{"compound": "Rh4Ga3C2", "space_group": "P4/mmm, #123", "method": "ML-r2SCAN", "zero point energy [meV/atom]": 44.6}
{"compound": "SrCa2ThAl6O14", "space_group": "P21/m, #11", "method": "ML-r2SCAN", "zero point energy [meV/atom]": 77}
{"compound": "RhMnSn4", "space_group": "C2/m, #12", "method": "ML-r2SCAN+rVV10", "zero point energy [meV/atom]": 22.7}
{"compound": "Nb7In8SbO32", "space_group": "Ama2, #40", "method": "ML-r2SCAN", "zero point energy [meV/atom]": 67.4}
{"compound": "Mg2Mn3O8", "space_group": "P63mc, #186", "method": "ML-r2SCAN+U", "zero point energy [meV/atom]": 80}
{"compound": "LiRa2ReO6", "space_group": "Cmcm, #63", "method": "ML-r2SCAN", "zero point energy [meV/atom]": 57.8}
{"compound": "KZnF3", "space_group": "Cmcm, #63", "method": "ML-r2SCAN", "zero point energy [meV/atom]": 41.3}
{"compound": "SrInIO6", "space_group": "P312", "method": "ML-r2SCAN", "zero point energy [meV/atom]": 67.6}
{"compound": "MoPtP", "space_group": "P-6m2, #187", "method": "ML-r2SCAN", "zero point energy [meV/atom]": 38.3}
{"compound": "InSnSe2", "space_group": "R-3m, #166", "method": "ML-r2SCAN+rVV10", "zero point energy [meV/atom]": 16.8}
{"compound": "ThIrH", "space_group": "P-6m2, #187", "method": "ML-r2SCAN", "zero point energy [meV/atom]": 63.3}
{"compound": "YHo3Se6", "space_group": "P21/m, #11", "method": "ML-r2SCAN", "zero point energy [meV/atom]": 23.9}